Surrogate-model predictions for real and hypothetical materials.

| compound | symmetry | case | theory | phonon frequency at which cumulative κ$_{lat}$ reaches 50% of the total [cm^-1] |
|---|---|---|---|---|
| Ba₃AsBr₃ | I4₁32 | temp. 300 K | ML-r²SCAN+rVV10 | 24.2 |
| praseodymium oxychloride | P4/nmm, #129 | for T = 300 K | ML-r²SCAN | 80.7 |
| MgH$_{4}$C$_{4}$O$_{6}$ | Pna2$_{1}$, #33 | for T = 300 K | ML-r²SCAN | 59.7 |
| SnCs$_{2}$TeO$_{6}$ | Pnn2, #34 | for T = 300 K | ML-r²SCAN | 60.5 |
| LiYPO$_{4}$F | C2/m, #12 | for T = 300 K | ML-r²SCAN | 69.0 |
| PtCaAg$_{2}$F$_{8}$ | P2/m, #10 | for T = 300 K | ML-r²SCAN+U | 41.5 |
| Li3Ca2NpS6 | C2/c | at 300 K | ML-r²SCAN | 45.7 |
| Sc$_{3}$LaS$_{6}$ | P2$_{1}$/m, #11 | for T = 300 K | ML-r²SCAN | 57.8 |
| Ca$_{6}$N$_{2}$Te$_{3}$ | P31m, #157 | for T = 300 K | ML-r²SCAN+rVV10 | 44.8 |
| RbAuBr4 | P21/c | at 300 K | ML-r²SCAN+rVV10 | 18.2 |
| Gd$_{4}$Ge$_{3}$O$_{12}$ | P$\bar{1}$, #2 | for T = 300 K | ML-r²SCAN | 46.2 |
| MnBe$_{3}$Te$_{4}$ | P$\bar{4}$m2, #115 | for T = 300 K | ML-r²SCAN+rVV10 | 54.8 |
| AsGaF$_{6}$ | P$\bar{1}$, #2 | for T = 300 K | ML-r²SCAN | 56.2 |
| SnTi$_{3}$Nd$_{4}$S$_{4}$O$_{10}$ | C2/m, #12 | for T = 300 K | ML-r²SCAN | 58.0 |
| Na3Ge5SbO14 | P321 | at 300 K | ML-r²SCAN | 60.5 |
| TaGaMg$_{2}$O$_{6}$ | P$\bar{3}$c1, #165 | for T = 300 K | ML-r²SCAN | 68.6 |
| ZnTm$_{2}$BaO$_{5}$ | Pnma, #62 | for T = 300 K | ML-r²SCAN | 48.7 |
| Ga$_{2}$BaTe$_{4}$ | P4/nbm, #125 | for T = 300 K | ML-r²SCAN+rVV10 | 29.7 |
| ordered Cs$_{0.4}$K$_{0.6}$YSeS | P3, #143 | for T = 300 K | ML-r²SCAN+rVV10 | 41.5 |
| Ba$_{6}$P$_{2}$Te$_{3}$ | R$\bar{3}$c, #167 | for T = 300 K | ML-r²SCAN+rVV10 | 29.3 |
| Al$_{4}$BaK$_{2}$Ge$_{4}$O$_{16}$ | Cm, #8 | for T = 300 K | ML-r²SCAN | 50.5 |
| Cs2Se3 | Cmc21 | at 300 K | ML-r²SCAN+rVV10 | 21.8 |
| ScAgMgTe$_{3}$ | P2$_{1}$/m, #11 | for T = 300 K | ML-r²SCAN+rVV10 | 24.9 |
| Na5TiAlIn2O10 | Cm | at 300 K | ML-r²SCAN | 58.4 |
| ordered Mg$_{0.5}$Cd$_{0.5}$Se | Pmc2$_{1}$, #26 | for T = 300 K | ML-r²SCAN+rVV10 | 31.3 |
| CoWTeO6 | P6322 | at 300 K | ML-r²SCAN+U | 52.3 |
| PdNdTlO$_{3}$ | C2/m, #12 | for T = 300 K | ML-r²SCAN | 40.5 |
| Ba2TcO4 | I4/mmm | at 300 K | ML-r²SCAN+U | 59.2 |
| Zr$_{2}$La$_{2}$O$_{5}$S$_{2}$ | I4/mmm, #139 | for T = 300 K | ML-r²SCAN | 61.1 |
| Al$_{6}$O$_{3}$N$_{4}$ | P6$_{3}$/mmc, #194 | for T = 300 K | ML-r²SCAN | 160 |
| MgCa$_{2}$As$_{2}$ | Ibam, #72 | for T = 300 K | ML-r²SCAN+rVV10 | 54.7 |
| nickel diselenide | Pnnm, #58 | for T = 300 K | ML-r²SCAN | 83.8 |